the hexagonal Ti<sub>3</sub>Se<sub>4</sub> (10-10)/cubic CuBr (110) interface was studied in ML-r2SCAN+rVV10 with HSE06 band edges (remark: this method failed a lab check), where its φ<sub>Bn</sub> equals 0.68 eV.

Within ML-r2SCAN+rVV10 with HSE06 band edges, P4/mbm Ta3B2(100) on R-3c AlF3(01-12) (remark: this method failed a lab check) is found to have a φ<sub>Bn</sub> of 2.62 eV.

the full-Heusler Co<sub>2</sub>FeAl (110)/half-Heusler NdPdBi (110) interface was studied in ML-r2SCAN+rVV10 with HSE06 band edges (remark: this method failed a lab check; 4f levels left out), where its φ<sub>Bn</sub> equals 0.18 eV.

Pmmn CuTe(001) on F-43m TbNiSb(110) was studied in ML-r2SCAN+rVV10 with HSE06 band edges (remark: this method failed a lab check; 4f levels left out), where its φ<sub>Bn</sub> equals 0.29 eV.

Within ML-r2SCAN+rVV10 with HSE06 band edges, the hexagonal YB<sub>2</sub> (11-20)/trigonal ThCu<sub>2</sub>P<sub>2</sub> (10-11) interface (remark: this method failed a lab check) is found to have a φ<sub>Bn</sub> of -0.10 eV.

Within ML-r2SCAN+rVV10 with HSE06 band edges, Cu2MgSiTe4(001) [I-42m] with a VN(100) [Fm-3m] overlayer (remark: this method failed a lab check) is found to have a φ<sub>Bn</sub> of 0.55 eV.

Within ML-r2SCAN+rVV10 with HSE06 band edges, the face-centered cubic Pb (110)/γ-Ca<sub>2</sub>GeO<sub>4</sub> (101) interface (remark: this method failed a lab check) is found to have a φ<sub>Bn</sub> of 1.68 eV.

Within ML-r2SCAN+rVV10 with HSE06 band edges, the hexagonal AlB<sub>2</sub> (10-11)/cubic CdSe (110) interface (remark: this method failed a lab check) is found to have a φ<sub>Bn</sub> of -0.24 eV.

Within ML-r2SCAN+rVV10 with HSE06 band edges, Pm-3m Ba3SnO(100) on Pnma Sr3SiO(010) (remark: this method failed a lab check) is found to have a φ<sub>Bn</sub> of 0.64 eV.

the tetragonal HfH<sub>2</sub> (112)/orthorhombic Sb<sub>2</sub>Se<sub>3</sub> (100) interface was studied in ML-r2SCAN+rVV10 with HSE06 band edges (remark: this method failed a lab check), where its φ<sub>Bn</sub> equals 0.37 eV.

Within ML-r2SCAN+rVV10 with HSE06 band edges, the rhombohedral As (0001)/rhombohedral YOF (0001) interface (remark: this method failed a lab check) is found to have a φ<sub>Bn</sub> of 3.56 eV.

the cubic TbHg (100)/hexagonal BeO (10-10) interface was studied in ML-r2SCAN+rVV10 with HSE06 band edges (remark: this method failed a lab check; 4f levels left out), where its φ<sub>Bn</sub> equals 4.03 eV.

the bct In (001)/hexagonal MoSe<sub>2</sub> (0001) interface was studied in ML-r2SCAN+rVV10 with HSE06 band edges (remark: this method failed a lab check), where its φ<sub>Bn</sub> equals 0.43 eV.

P63/mmc Ru(0001) on P-3m1 SrZn2As2(0001) was studied in ML-r2SCAN+rVV10 with HSE06 band edges (remark: this method failed a lab check), where its φ<sub>Bn</sub> equals 0.32 eV.

the rhombohedral Zr<sub>3</sub>O (0001)/zircon GdVO<sub>4</sub> (110) interface was studied in ML-r2SCAN+rVV10 with HSE06 band edges (remark: this method failed a lab check; 4f levels left out), where its φ<sub>Bn</sub> equals 0.48 eV.

Within ML-r2SCAN+rVV10 with HSE06 band edges, the hexagonal PtSn (10-11)/hexagonal BN (0001) interface (remark: this method failed a lab check) is found to have a φ<sub>Bn</sub> of 2.84 eV.

the monoclinic Ta<sub>2</sub>Te<sub>3</sub> (20-1)/monoclinic V<sub>2</sub>O<sub>5</sub> (001) interface was studied in ML-r2SCAN+rVV10 with HSE06 band edges (remark: this method failed a lab check), where its φ<sub>Bn</sub> equals 0.41 eV.

Within ML-r2SCAN+rVV10 with HSE06 band edges, Pm-3m ScAl3(100) on I4mm BaSrTi2O6(100) [perovskite (110)] (remark: this method failed a lab check) is found to have a φ<sub>Bn</sub> of 0.09 eV.

the 3C-Ag (100)/orthorhombic GeAsSe (001) interface was studied in ML-r2SCAN+rVV10 with HSE06 band edges (remark: this method failed a lab check), where its φ<sub>Bn</sub> equals 0.63 eV.

the C11b TaNi<sub>2</sub> (112)/cubic ZnTe (110) interface was studied in ML-r2SCAN+rVV10 with HSE06 band edges (remark: this method failed a lab check), where its φ<sub>Bn</sub> equals 1.06 eV.

the hexagonal Hf (10-11)/orthorhombic MgTi<sub>2</sub>O<sub>5</sub> (001) interface was studied in ML-r2SCAN+rVV10 with HSE06 band edges (remark: this method failed a lab check), where its φ<sub>Bn</sub> equals 0.40 eV.

Within ML-r2SCAN+rVV10 with HSE06 band edges, the cubic Fe (110)/cubic CdSe (110) interface (remark: this method failed a lab check) is found to have a φ<sub>Bn</sub> of -0.45 eV.

Fm-3m Ca(111) on P-3m1 La2O3(0001) was studied in ML-r2SCAN+rVV10 with HSE06 band edges (remark: this method failed a lab check), where its φ<sub>Bn</sub> equals 0.80 eV.

Within ML-r2SCAN+rVV10 with HSE06 band edges, Pbam Ti9Se2(010) on Fm-3m KH(100) (remark: this method failed a lab check) is found to have a φ<sub>Bn</sub> of 1.40 eV.